Surrogate-model predictions

surrogate r²SCAN+rVV10 run on Co2Si(001)/MnO2(110) interface (remark: this method failed a lab check: work of separation) finished: work of separation = 2.2 J/m²
surrogate r²SCAN+rVV10 run on I4/mmm WSi2(101) on P63/mmc Ti(10-10) finished: work of separation = 4.45 J/m²
surrogate r²SCAN+rVV10 run on Pd4S(001)/NbGa3(112) interface finished: work of separation = 3.7 J/m²
surrogate r²SCAN+rVV10 run on TaN-terminated Ta2N(11−21)/Pd(001) interface (remark: this method has passed no lab check, and failed one on pairs that react) finished: work of separation = 4.65 J/m²
surrogate r²SCAN+rVV10 run on MgTiO3(0001)/Au(111) interface (remark: this method failed a lab check: a work of adhesion's change between two substrates) finished: work of separation = 0.76 J/m²
surrogate r²SCAN+rVV10 run on PtSi(101)/PdAs2(111) interface finished: work of separation = 2.19 J/m²
surrogate r²SCAN+rVV10 run on R-3m B6P(01-12) on Pnma CuSbS2(001) finished: work of separation = 1.93 J/m²
surrogate r²SCAN+rVV10 run on HfSi(210)/Li(110) interface (remark: this method has passed no lab check, and failed one on pairs that react) finished: work of separation = 1.76 J/m²